TcO2 [P42/mnm], O migration by the vacancy mechanism, path: the easiest by ML-r²SCAN on a learned potential's paths → E_m 1.7 eV
amorphous S50Pb19Sb17Se14 by ML-r²SCAN (remark: a learned potential made the glass) → dielectric constant κ (static) 23
Ag5Zn2F12 [C2/m] by ML-r²SCAN → static dielectric constant κ 10
(001) Rh5As2 surface [P4/nmm] by ML-r²SCAN → γ_surf 1.4 J m-2